{"compound": "ordered ZrSe₁.₅S₁.₅", "space_group": "Pm", "method": "ML-r2SCAN+rVV10 and r2SCAN", "maximum energy harvesting figure of merit [GPa]": 0.10}
{"compound": "magnesium selenide", "space_group": "F4̄3m", "method": "ML-r2SCAN+rVV10 and r2SCAN", "maximum energy harvesting figure of merit [GPa]": 1.03}
{"compound": "In₁₆Sc₁₅PrO₄₈", "space_group": "R3", "method": "ML-r2SCAN", "maximum energy harvesting figure of merit [GPa]": 0.60}
{"compound": "PbZnBaF₆", "space_group": "P3", "method": "ML-r2SCAN", "maximum energy harvesting figure of merit [GPa]": 6.73}
{"compound": "BaSrMgP2", "space_group": "Cmc21", "method": "ML-r2SCAN+rVV10 and r2SCAN", "maximum energy harvesting figure of merit [GPa]": 5.04}
{"compound": "ZnAl₂SiO₆", "space_group": "Cm", "method": "ML-r2SCAN", "maximum energy harvesting figure of merit [GPa]": 2.82}
{"compound": "orthorhombic magnesium tin nitride", "method": "ML-r2SCAN", "maximum energy harvesting figure of merit [GPa]": 12.08}
{"compound": "Al₂CuZnSe₄", "space_group": "I4̄2m", "method": "ML-r2SCAN", "maximum energy harvesting figure of merit [GPa]": 0.00}
{"compound": "germanium(II) selenide", "space_group": "Cmc2₁", "method": "ML-r2SCAN+rVV10 and r2SCAN", "maximum energy harvesting figure of merit [GPa]": 3.27}
{"compound": "CuAsGeTe₄", "space_group": "I4̄", "method": "ML-r2SCAN+rVV10 and r2SCAN", "maximum energy harvesting figure of merit [GPa]": 0.41}
{"compound": "ordered Hf₀.₅Ti₀.₅O₂", "space_group": "P2₁2₁2", "method": "ML-r2SCAN", "maximum energy harvesting figure of merit [GPa]": 0.66}
{"compound": "Ho3GaO6", "space_group": "Cmc21", "method": "ML-r2SCAN", "maximum energy harvesting figure of merit [GPa]": 1.67}